These calculated values have been blurred a little, so none is exact

approximate HSE06 hybrid DFT run on monoclinic HfO₂, complex formed by a substitutional Lu impurity at the Hf site and a substitutional Sn impurity at the Hf site finished: E(-1/-3) - E_VBM = 4.99 eV
approximate HSE06 hybrid DFT run on beta-Ga₂O₃ (C2/m), substitutional C impurity at the O site finished: E(-1/-2) - E_VBM = 3.41 eV
approximate HSE06 hybrid DFT run on bixbyite In₂O₃ (Ia3̄), complex formed by a substitutional F impurity at the O site and a missing In atom (remark: the host may rearrange around F_O–v_In(+1)) finished: E(+1/-2) - E_VBM = 2.1 eV
approximate HSE06 hybrid DFT run on HfSiO4 (I41/amd), Al on Si's site next to La on Hf's site (remark: Al_Si–La_Hf can rearrange into a lower defect) finished: E(+1/0) - E_VBM = 0.91 eV
approximate HSE06 hybrid DFT run on 2H-MoS₂, complex formed by a substitutional N impurity at the S site and a substitutional Nb impurity at the Mo site finished: E(0/-1) - E_VBM = -0.04 eV
approximate HSE06 hybrid DFT run on alpha-quartz SiO₂ (P3₂21), complex formed by a substitutional S impurity at the O site and the O self-interstitial (remark: S_O–O_i(+2) has rearranged away from the named sites; the host may rearrange around S_O–O_i(+2)) finished: E(+2/+1) - E_VBM = 0.7 eV
approximate HSE06 hybrid DFT run on monoclinic ZrO₂ (P2₁/c), complex formed by a substitutional Cl impurity at the O site and a missing O atom finished: E(+2/+1) - E_VBM = 3.26 eV
approximate HSE06 hybrid DFT run on wurtzite AlN (P6₃mc), complex formed by a substitutional Sc impurity at the Al site and a substitutional Zr impurity at the Al site finished: E(0/-1) - E_VBM = 4.42 eV
approximate HSE06 hybrid DFT run on α-GaN, complex formed by a substitutional Mn impurity at the Ga site and a substitutional Sn impurity at the Ga site finished: E(+1/0) - E_VBM = 0.88 eV
approximate HSE06 hybrid DFT run on 3C-SiC (F4̄3m), complex formed by a missing C atom and a missing Si atom finished: E(+1/0) - E_VBM = 1.35 eV
approximate HSE06 hybrid DFT run on α-Al₂O₃, complex formed by a substitutional C impurity at the Al site and a substitutional La impurity at the Al site finished: E(-1/-2) - E_VBM = 5.82 eV
approximate HSE06 hybrid DFT run on h-BN (P63/mmc), interstitial H next to interstitial H finished: E(0/-2) - E_VBM = 4.81 eV